Approximate values from a learned model for known or invented materials (not calculations)

Compound & Space group & Theory & Permittivity at 633 nm (ε2) \\
\hline
Ag8AlSb2 & R3 & ML-r²SCAN & 23.6 \\
CaCo2Zn5 & Cm & ML-r²SCAN & 22.1 \\
GaGe2Rh2 & Cmcm & ML-r²SCAN & 17.5 \\
Y4Cu3Ge6Ir2 & Amm2 & ML-r²SCAN & 18.6 \\
VInNi3Pt19 & Cm & ML-r²SCAN & 28.8 \\
Ti3FeIr2Zn2Al & Amm2 & ML-r²SCAN & 25.6 \\
Y5VMn2 & P-4m2 & ML-r²SCAN & 15.8 \\
Ca3Si3Pd11Pt16 & P-31m & ML-r²SCAN & 21.2 \\
Y2Ca6Ir & Fm-3m & ML-r²SCAN & 9.2 \\
ScFeNiAl & P-42m & ML-r²SCAN & 16.0 \\
Sc3MgCu4 & P4/mmm & ML-r²SCAN & 8.1 \\
Sr4La5C18 & C2/m & ML-r²SCAN & 1.6 \\